F vacancy in BeZr2F10 [C2/c] was studied in ML-r²SCAN with HSE06 band edges (remark: further charges may be stable), where its transition level above valence band (0/-1) equals 7.67 eV.
Within ML-r²SCAN+rVV10, a-Ge$_{29}$Se$_7$Te$_{64}$ (remark: a learned potential made the glass) is found to have a density of 5.30 g/cm³.
Within ML-r2SCAN meta-GGA, triclinic Ge8 Mg1 Mo7 N16 [P$\bar{1}$] is found to have an energy of formation of -0.39 eV per atom.
Within ML-r2SCAN meta-GGA, triclinic Ni2 O8 Sn1 Sr2 Te1 [P$\bar{1}$] is found to have a mean electron mass of 0.72 electron masses.
YIn3S6 [R3] was studied in ML-r2SCAN meta-GGA, where its mean linear thermal expansion at 300 K equals 9.0 ppm/K.
Within ML-HSE06 hybrid DFT, a Cu interstitial (Cu$_\text{i}$) in orthorhombic Cu1 In3 Se5 [Fdd2] (remark: further charges may be stable) is found to have a transition level above valence band (+1/0) of 1.10 eV.
Within ML-RPBE, the (11-20) surface of Ca3YSc8O16 [R3] is found to have an adsorption energy of O by RPBE of -2.01 eV.
Within ML-r2SCAN meta-GGA, BaGe6 on β-Ga2O3(100) is found to have an interface energy of -0.84 J/m².
a film of SiC (110) [F$\bar{4}$3m] on cubic CdS (110), coincidence cell 2 was studied in ML-r²SCAN+rVV10 with HSE06 band edges, where its valence offset (film less substrate) equals 0.33 eV.
A neutral Ag vacancy in BaPtAgIn [R3m] (Ag-rich) was studied in ML-r2SCAN meta-GGA, where its defect formation energy equals 0.57 eV.
Within ML-HSE06 hybrid DFT, a (100)-oriented monoclinic Bi3 Gd6 Hf2 O19 Pr1 surface [P2$_1$] (from the bulk band edges) (remark: 4f levels left out) is found to have an ionization potential of 5.22 eV.
an a-Hf$_{0.6}$Ta$_{0.4}$O$_{1.6}$N$_{0.4}$ gate dielectric on 1L MoS$_2$ was studied in ML-r²SCAN with hybrid band edges (remark: a learned potential made the glass; this method failed a lab check), where its electron barrier equals 1.35 eV.
amorphous Fe39B56Nb5 was studied in ML-r2SCAN meta-GGA (remark: a learned potential made the glass; the modulus is about 15% above a fully relaxed glass's), where its Young's modulus equals 245 GPa.
(Li,Ho)O$_x$-inserted amorphous SiO$_2$/HfO$_2$ (inserted cations: 75% Li, 25% Ho) was studied in ML-r2SCAN meta-GGA (remark: a learned potential made the glass; this method failed a lab check; the HfO2 is largely crystalline), where its threshold shift equals -0.757 V.
Within ML-HSE06 on a learned potential's paths, O vacancy diffusion in monoclinic Br1 O4 W1 Y1 [C2/m] (ion charge: -2, path: the easiest) is found to have a migration barrier of 0.72 eV.
The (001) surface of AgPtSbS3 [P212121] was studied in ML-r²SCAN+rVV10, where its surface energy equals 0.45 J/m².
rhombohedral Ba1 Cu1 Y4 Zn2 [R$\bar{3}$m] was studied in ML-r2SCAN meta-GGA, where its estimated band gap equals 0.00 eV.
the ZnCdSe (31.25% Zn)–Cd$_{0.375}$Mg$_{0.625}$S$_{0.125}$Se$_{0.6875}$Te$_{0.1875}$ heterointerface (substrate: Zn$_{0.625}$Cd$_{0.375}$Se(001)) was studied in ML-HSE06 + spin-orbit coupling (remark: this method failed a lab check), where its electron barrier from the first layer into the second equals 0.57 eV.
Within ML-r²SCAN+rVV10 with HSE06 band edges, an Y vacancy defect (VY) in monoclinic Lu6 Te15 Y4 [C2/m] (growth conditions giving the lowest defect formation energy) (remark: further charges may be stable) is found to have a formation energy with Fermi level in mid gap of 1.73 eV.
orthorhombic Ho2 S2 Te1 [Immm] was studied in ML-r²SCAN+rVV10, where its mean lattice thermal conductivity with one isotope of each element at 300 K by the Boltzmann equation in r2SCAN equals 4.6 W/(m K).
Within ML-r2SCAN meta-GGA, the (114) surface of Co4ZnAl11 [P4mm] is found to have a surface energy of 1.54 J/m².
orthorhombic F7 Rb1 Y2 [Cmmm] was studied in ML-r2SCAN meta-GGA, where its hole mass equals 7.2 m_e.
Al2In2Co2PtAu [P-6m2] was studied in ML-r²SCAN, from the Fermi surface, where its mean plasma frequency equals 3.49 eV.
fcc Al (111) on top of cubic Cu$_3$TaS$_4$ (110) was studied in ML-r²SCAN+rVV10 (remark: this method failed a lab check), where its work of separation equals 0.91 J/m².